Machine-learning estimates for possibly hypothetical materials.

Calculations on the GaAs–AlP0.5625As0.4375 heterointerface, (001) orientation, at the in-plane lattice constant of Al0.9375Ga0.0625P with ML-HSE06+SOC (remark: this method failed a lab check) yield a valence band discontinuity ΔEv (positive if higher in GaAs) of 0.98 eV.

With ML-HSE06+SOC, we obtain for the Ga0.8125In0.1875Sb–Ga0.5625In0.4375As heterointerface, (001) orientation, at the in-plane lattice constant of In0.3Ga0.7As (remark: this method failed a lab check) a valence band discontinuity ΔEv (positive if higher in In0.1875Ga0.8125Sb) of 1.02 eV.